Machine-learning estimates, not calculations

ML-r²SCAN+rVV10 run on hexagonal Ru(0001)/hexagonal Ti3Al(0001) interface finished: ideal work of separation (W_sep) = 5.56 J m⁻²
ML-r²SCAN+rVV10 run on tetragonal Ir3Si(101)/rhombohedral Pt2Te3(0001) interface finished: ideal work of separation (W_sep) = 1.7 J m⁻²